Output of a DFT surrogate for known or invented materials (not calculations):

Crystal	Symmetry	System	Theory	Remark	Result
K3NaHg2F8(0001) slab	P-3m1, no. 164	-	ML-r2SCAN	-	VBM depth below vacuum 6.50 eV
cubic C(110) on CsHgF3(100)	-	-	ML-r2SCAN+rVV10	this method failed a lab check	W_sep 1.66 J m⁻²
Al0.75Ga0.25As/In0.25Al0.25Ga0.5As0.3125P0.6875 on GaAs(001)	-	-	ML-HSE06 + spin-orbit coupling	this method failed a lab check	valence band offset (Al0.75Ga0.25As relative to In0.25Al0.25Ga0.5As0.3125P0.6875) 0.00 eV
MgCd2Te3	Cc	-	ML-r2SCAN+rVV10	-	mh* 0.77 mₑ
Sr2PuRuO6	P21/c, no. 14	-	ML-r2SCAN+U	-	predicted energy band gap 0.24 eV
Ta2Se on AlP(001)	-	-	ML-r2SCAN	-	interfacial energy 0.51 J m⁻²
Sr3CuIrO6	C2/c, no. 15	-	ML-r2SCAN	without LO-TO splitting	maximum zone-center phonon frequency (no LO-TO splitting) 627 cm⁻¹
Hf5In3P	P63/mcm, no. 193	-	ML-PBEsol + spin-orbit coupling	-	electron-phonon resistivity at 300 K 89 μΩ cm
SrTiGe2O7	C2, no. 5	-	ML-r2SCAN	-	static dielectric constant ε0 17.2
Sr(SeH)2	P-3m1, no. 164	-	ML-HSE06	-	predicted energy band gap 3.88 eV
CuAg3Zn4(113) slab	P4/mmm, no. 123	-	ML-r2SCAN	-	vacuum work function 4.43 eV
V4In3Co	P4/mmm, no. 123	-	ML-r2SCAN	-	predicted energy band gap 0.00 eV
amorphous N42Si29H29 at 2.855 g/cm³	-	-	ML-r2SCAN	a learned potential made the glass	zero-frequency dielectric constant 7.7
Ag4TlO6(11-20) slab	R-3c, no. 167	-	ML-RPBE	-	ΔE_ads(CO) at the RPBE level -0.64 eV
HfSe3	P21/m, no. 11	Hf diffusing interstitially, ion charge: 1, path: the easiest	ML-HSE06 on a learned potential's paths	-	activation energy for migration 1.33 eV
Pd4Si3As	Pm, no. 6	-	ML-r2SCAN	-	bare plasma frequency ωpl 4.87 eV
AgCuP2O6	C2/c, no. 15	-	ML-r2SCAN	-	mh* 14.6 mₑ
Ta2Cr3Mn(001) slab	C2/m, no. 12	-	ML-r2SCAN	-	surface energy per unit area 3.09 J m⁻²
amorphous Si64Hf30B6 oxynitride with 37% N	-	-	ML-r2SCAN+rVV10	a learned potential made the glass	energy of formation -2.36 eV atom⁻¹
Al6Cu10Pt3	Cmcm, no. 63	neutral Pt vacancy, in the platinum-rich limit	ML-r2SCAN	-	E_f 2.25 eV
TaTi7Fe3N5	I-42d, no. 122	-	ML-r2SCAN	-	mean linear CTE at 300 K 6.6 ×10⁻⁶ K⁻¹
Y8C3AuSe3	R-3m	-	ML-r2SCAN	-	formation enthalpy -1.16 eV atom⁻¹
face-centered cubic Rh	-	dilute Ir dopant	ML-r2SCAN	-	solution energy relative to the elemental solute -0.02 eV
KSnPS4(010) slab	P21/c, no. 14	-	ML-r2SCAN	-	VBM depth below vacuum 5.21 eV